Machine-learning estimates, not calculations

At the ML-r2SCAN+rVV10 level, the A15 Nb3Te(111)/orthorhombic ZnSb(001) interface (remark: this method failed a lab check: work of separation) shows a work of separation W_sep of 2.44 J/m².
At the ML-r2SCAN+rVV10 level, the orthorhombic ZrPtGe(001)/trigonal MgAl2C2(0001) interface (remark: this method failed a lab check: work of separation) shows a work of separation W_sep of 2.05 J/m².
According to ML-r2SCAN+rVV10, the cubic TmAu(110)/orthorhombic BiTi8O7(010) interface has a work of separation W_sep of 2 J/m².
At the ML-r2SCAN+rVV10 level, the fcc Pt(100)/tetragonal Cu2CdSiTe4(110) interface (remark: this method failed a lab check: work of separation) shows a work of separation W_sep of 2.4 J/m².
According to ML-r2SCAN+rVV10, P63/mmc Be(0001) on Fm-3m KBr(100) (remark: this method failed a lab check: work of separation) has a work of separation W_sep of 0.32 J/m².
At the ML-r2SCAN+rVV10 level, P-43m Cu3VSe4(100) on F-43m CuCl(100) shows a work of separation W_sep of 0.82 J/m².
According to ML-r2SCAN+rVV10, the rhombohedral NdAlO3(01-12)/cubic MgSe(100) interface has a work of separation W_sep of 1.06 J/m².
According to ML-r2SCAN+rVV10, the hexagonal NiSb(10-11)/orthorhombic NiSi(111) interface has a work of separation W_sep of 2.98 J/m².
At the ML-r2SCAN+rVV10 level, the tetragonal Ta3B2(111)/α-Al(100) interface shows a work of separation W_sep of 3.73 J/m².
According to ML-r2SCAN+rVV10, Zr(0001) on ZrSi(210) (FeB structure) (remark: this method has passed no lab check, and failed one on pairs that react) has a work of separation W_sep of 3.59 J/m².
At the ML-r2SCAN+rVV10 level, the face-centered cubic Ag(100)/trigonal Ti2O(0001) interface shows a work of separation W_sep of 3.19 J/m².
At the ML-r2SCAN+rVV10 level, the tetragonal Sr4P2O(001)/half-Heusler YPtSb(100) interface shows a work of separation W_sep of 1.41 J/m².